Properties predicted by machine learning for possibly hypothetical materials:

| crystal | space group | method | distance to the next valence band of its spin [eV] |
|---|---|---|---|
| URbCs2Se4 | P2/m | ML-r2SCAN+rVV10 | 0.170 |
| CeInK2Cl6 | P4_2/nmc | ML-r2SCAN+rVV10 | 0.000 |
| Ni2TiHfB4O12 | R-3 | ML-r2SCAN+U | 0.020 |
| Sn3NiZn2As4O14 | Pm | ML-r2SCAN+U | 0.210 |
| Sn4Mn5Ba2P8O33 | P-1 | ML-r2SCAN+U | 0.046 |
| MoLiZnF6 | P312 | ML-r2SCAN+U | 0.006 |
| OsRb2Cl6 | I4/mmm | ML-r2SCAN+rVV10 | 0.667 |
| V3Mg2Y3O14 | Pmma | ML-r2SCAN+U | 0.000 |
| Na3CoO7C2 | P1 | ML-r2SCAN+U | 0.033 |
| PuCeO4 | R-3m | ML-r²SCAN | 0.172 |
| Ni4ZnO5 | C2/m | ML-r2SCAN+U | 0.001 |
| OsNbO5 | P-1 | ML-r2SCAN+U | 0.065 |
| Cs2CdVBr6 | Fm-3m | ML-r2SCAN+U+rVV10 | 0.069 |
| RhNiV2Ba3O12 | Fm-3m | ML-r2SCAN+U | 0.006 |
| Mo2La3O10 | P1 | ML-r2SCAN+U | 1.235 |
| RbCrOsO6 | P312 | ML-r²SCAN | 0.085 |